Estimated by a model fitted to DFT

With ML-predicted r²SCAN+rVV10, we obtain for Ibam Ba2ZnBi2(011) on Pna21 ZnCl2(010) a work of separation of 0.92 J/m².

With ML-predicted r²SCAN+rVV10, we obtain for beryllium diphosphide (110) with a sodium magnesium fluoride (010) overlayer a work of separation of 0.36 J/m².

Calculations on silver thiophosphate (100) with a Ca4Sb2O(001) overlayer with ML-predicted r²SCAN+rVV10 yield a work of separation of 0.84 J/m².

Calculations on orthorhombic barium titanate (100) with a nickel monoaluminide (110) overlayer with ML-predicted r²SCAN+rVV10 (remark: this method failed a lab check: work of separation) yield a work of separation of 1.69 J/m².

With ML-predicted r²SCAN+rVV10, we obtain for Mo3Al2C(110) with a rhodium monotelluride (10-11) overlayer a work of separation of 3.29 J/m².

Calculations on Na2HgO2(110) with a thallium indium ditelluride (110) overlayer with ML-predicted r²SCAN+rVV10 yield a work of separation of 0.38 J/m².

With ML-predicted r²SCAN+rVV10, we obtain for strontium(001) deposited on aluminum nitride (10−10) (remark: this method failed its lab check) a work of separation of 1.42 J/m².

Calculations on indium monotelluride (100) with a vanadium aluminum carbide (10-10) overlayer with ML-predicted r²SCAN+rVV10 yield a work of separation of 1.08 J/m².

Calculations on Cmcm NiB(110) on Fm-3m PtIn2(111) with ML-predicted r²SCAN+rVV10 yield a work of separation of 2.34 J/m².

Calculations on P4/mmm CoPt(100) on P6422 TaSi2(10-11) with ML-predicted r²SCAN+rVV10 yield a work of separation of 4.62 J/m².

Calculations on Pm-3m YAg(110) on Immm K2PtS2(011) with ML-predicted r²SCAN+rVV10 (remark: this method failed a lab check: work of separation) yield a work of separation of 0.89 J/m².

Calculations on La3TaO7(110) with a silver thioarsenate (010) overlayer with ML-predicted r²SCAN+rVV10 yield a work of separation of 0.78 J/m².